Machine-learning estimates for possibly hypothetical materials:

ML-DFT (r2SCAN) gives Mo3Nb deposited on SiO2 (remark: a learned potential made the glass; this method failed a lab check) an effective work function of 4.0 eV.
ML-DFT (r2SCAN) predicts that the (011) surface of TiRhSc [Imm2] has a surface energy of 1.7 J/m².
ML-HSE06 + spin-orbit coupling gives the interface of InxAl1−xAs (x = 0.9375) with CdSe, (001) orientation, at the in-plane lattice constant of In0.625Ga0.375As0.375P0.625 (remark: this method failed a lab check) an electron barrier from the first layer into the second of 0.0 eV.
an ML model of the study of adsorption in HSE06+D4 (starting from r2SCAN's structures) gives the (10-11) surface of GdAl5B4Ru6W2 [P6/mmm] an adsorption energy of H by HSE06+D4 of -1.1 eV.
ML-hybrid DFT (HSE06) gives C10H12InF4N2NbO3 [Cmme] a predicted band gap of 3.8 eV.
ML-DFT (r2SCAN) predicts that amorphous Si81Ta19 oxide (remark: a learned potential made the glass) has a predicted gap with tail states of 4.4 eV.
ML-r2SCAN+rVV10 with HSE06 band edges predicts that Br on Se's site in SrCa2Se3 [P-3m1] (remark: further charges may be stable) has a transition level above valence band (0/-1) of 3.3 eV.
ML-DFT (r2SCAN) gives LaSiAs2P(102) surface [P2_1] an ionization potential of 4.4 eV.
ML-DFT (r2SCAN) predicts that In3Nb4Ta2C3 [C2/c] has a predicted band gap of 0.0 eV.
ML-r2SCAN+rVV10 gives a-(TeO2)0.567(SiO2)0.402(Al2O3)0.031 (remark: a learned potential made the glass) a Young's modulus of 52 GPa.
ML-hybrid DFT (HSE06) gives PtTi3O8 [P2] (remark: without LO-TO splitting) a highest zone-center phonon frequency of 822 cm⁻¹.
ML-DFT (r2SCAN) gives FrAsBrClF2 [C2/m] a bulk modulus of 11 GPa.
ML-DFT (r2SCAN) gives Zn3Th2Si4N10 [P-1] a hole mass of 1.5 m_e.
ML-hybrid DFT (HSE06) gives PtCa2GeO6 [C2/m] a predicted band gap of 2.7 eV.
ML-HSE06+D3 gives the V_Te (q = 0) defect in KSiTe [Fm-3] (Te-rich limit) a formation energy of 2.1 eV.
ML-RPBE predicts that Cr7Cs3O12(110) surface [C2/m] has an adsorption energy of H by RPBE of -0.1 eV.